# Approximate values from a learned model for real and hypothetical materials (not simulated directly)

Pr6Fe13Sb in Cmmm by ML-HSE06+D3 → formation enthalpy 0.0 eV per atom
interface of PbTiO3 with Sr0.5Pb0.5Hf0.75Sn0.25O3, (001) orientation, at the in-plane lattice constant of KTaO3 by an ML model of a dielectric-dependent hybrid with spin–orbit coupling (remark: this method failed a lab check) → conduction-band offset (Sr0.5Pb0.5Hf0.75Sn0.25O3 minus PbTiO3) 1.4 eV
CsRbLu2Br8 in P2/m by ML-r²SCAN+rVV10 → bulk modulus 13 GPa
Sc3Pd2Hg3 in P-62m, (11-21) surface by an ML model of the study of adsorption in HSE06+D4 (starting from r²SCAN's structures) → E_ads of CO (HSE06+D4) -1.8 eV
MnSi in Amm2, (015) surface by ML-DFT-r2SCAN → surface energy γ 1.7 J m⁻²
β-Al1.25In0.25Ga0.5O3/β-AlIn0.25Ga0.75O3 on β-Al1.25In0.5Ga0.25O3(010) by an ML model of a dielectric-dependent hybrid with spin–orbit coupling (remark: this method failed a lab check) → valence-band offset (β-Al1.25In0.25Ga0.5O3 minus β-AlIn0.25Ga0.75O3) -0.1 eV
BaSi6/AlGaN2(000-1) Schottky junction by ML-r²SCAN with HSE06 band edges (remark: this method failed a lab check) → barrier height Φ_Bn 1.6 eV
BaInTiNbO6 in R3m, (10-14) surface by ML-DFT-r2SCAN → ionization potential 4.8 eV
VB2/Si(111) Schottky junction, with Ba segregated at the interface by ML-r²SCAN with HSE06 band edges (remark: this method failed a lab check) → barrier height Φ_Bn 0.3 eV
YNi6SnSbPd5 in R-3m by ML-DFT-r2SCAN → formation enthalpy -0.3 eV per atom
LaSc3O6 in P63/mmc by ML-DFT-r2SCAN → static dielectric constant ε_0 22
Ba4Sr4AgBi3 in R-3m by ML-HSE06 with spin-orbit coupling → predicted band gap 0.0 eV
YPtAuSi2 in I-4m2 by ML-DFT-r2SCAN → bulk modulus 148 GPa
DyNiPtO4 in C2 by ML-DFT-HSE06 → optical dielectric constant 6.0
RaSrZr2O6 in Imm2 by ML-DFT-r2SCAN → predicted band gap 4.0 eV
Cu2HgSiSe4(110) [Pmn2_1] on a ScRh3(110) [Pm-3m] substrate, fit 4 by ML-r²SCAN+rVV10 (remark: this method failed a lab check) → W_sep 2.3 J m⁻²
Zn5FeCo3Rh3 in P4/mmm by ML-DFT-r2SCAN (remark: without LO-TO splitting) → highest optical phonon frequency at Γ 268 cm-1
IrN2O7 in Cm, (201) surface by ML-DFT-r2SCAN → electron work function 6.6 eV
interface of CaTiO3 with KNbO3, (001) orientation, at the in-plane lattice constant of PbTiO3 by an ML model of a dielectric-dependent hybrid with spin–orbit coupling (remark: this method failed a lab check) → conduction-band offset (KNbO3 minus CaTiO3) -0.9 eV
CaCl2 (2L) by ML-r²SCAN+rVV10 (remark: this method failed a lab check) → work of separation W_sep 0.19 J m⁻²
SiTaOxNy glass (Si:Ta = 92:8, O:N = 65:35) by ML-DFT-r2SCAN (remark: a learned potential made the glass) → predicted band gap E_g including band-tail states 2.5 eV
amorphous Hf75W15Ta6La4 oxide by ML-DFT-r2SCAN (remark: a learned potential made the glass) → zero-frequency dielectric constant 18
interface of AlSb with In0.625Ga0.375As, (001) orientation, at the in-plane lattice constant of InAs by ML-HSE06 with spin–orbit coupling (remark: this method failed a lab check) → conduction-band offset (In0.625Ga0.375As minus AlSb) -1.3 eV
NbRh2Pd3 in Cmmm by ML-DFT-r2SCAN → predicted band gap 0.0 eV
MgZrIrPt in Pmmm by ML-DFT-r2SCAN → formation enthalpy -0.9 eV per atom
platinum diphosphide (PtP2) in Pa-3, B_P, defect formation energy minimized over growth conditions by ML-r²SCAN with HSE06 band edges (remark: further charges may be stable) → formation energy ΔE_f with the Fermi level at the center of the bandgap 2.0 eV
SrO2 in Pnma by ML-DFT-r2SCAN → static dielectric constant ε_0 11
Na2MgSc4Si8O24 in C2/m by ML-DFT-HSE06 → predicted band gap 6.6 eV
ScPdGaAl in F-43m by ML-DFT-HSE06 → predicted band gap 0.0 eV
lead(II) telluride (PbTe) in Fm-3m, Ta_Te, defect formation energy minimized over growth conditions by ML-r²SCAN+rVV10 with HSE06 band edges (remark: further charges may be stable) → formation energy ΔE_f with the Fermi level at the center of the bandgap 2.8 eV
K2GeF6 in P-3m1, Sr on F's site, in the growth that favours it most by ML-r²SCAN with HSE06 band edges (remark: further charges may be stable) → formation energy ΔE_f with the Fermi level at the center of the bandgap 2.0 eV
Ba4ZrZnBi2Se10 in Pm by ML-r²SCAN+rVV10 (remark: without LO-TO splitting) → highest optical phonon frequency at Γ 256 cm-1